ML estimates for possibly hypothetical materials

[ML-DFT (r2SCAN)] KPb7Ti15TcO40 (space group #8), neutral O monovacancy, O-rich: ΔE_f = 3.82 eV
[ML-DFT (r2SCAN)] MoCoSi (space group #62), neutral Co monovacancy, Co-rich: ΔE_f = 1.65 eV
[ML-DFT (r2SCAN)] Pd2Te (space group #36), neutral Pd monovacancy, Pd-rich: ΔE_f = 0.33 eV
[ML-r2SCAN+rVV10] WO3 (space group P21/m), neutral W vacancy, W-rich: ΔE_f = 13.57 eV